Estimates, from a fitted model

Columns: ML-estimated band gap [eV]; ML-estimated linear thermal expansion coefficient [10⁻⁶ K⁻¹]
Hf0.97Mn0.03S2 | 2.0 12
ZnLi6Te4 | 2.8 24
PbSe0.98S0.02 | 0.23 20
Dy0.05Gd1.95CrFeO6 | 2.0 9
tetragonal DyAs2BiO8 [No. 141] | 3.8 6.3
BiTa2SrBrO7 | 3.2 9
Hf3Na4Se14 | 1.8 21
Zn0.939Tb0.061O | 3.2 5.0
Gd4Ru(SeO)4 | 0.67 11
In0.9Ga0.1P | 1.5 5.1
CaPr2Cu2O6 | 1.6 13
BrH4SFO4 | 6.4 33
As2Se5 | 1.8 25
MnSb3.2Al0.8 | 0.31 13
Gd2Rb2Sb2Se9 | 1.4 20
Sc3GaCuS7 | 1.7 10
ClSBr | 2.6 34
ZnCu2Sn0.15Ge0.85S4 [I-4] | 2.0 9
CuGaLa3O7 | 2.4 10
Sb0.6TePb0.4 | 0.34 18
Ce0.85Ti0.15O2 | 3.0 10
GaAs0.99Si0.01 | 1.4 6.0
Yb0.87Lu0.13VO4 | 3.8 5.1
CuWS4 | 1.4 13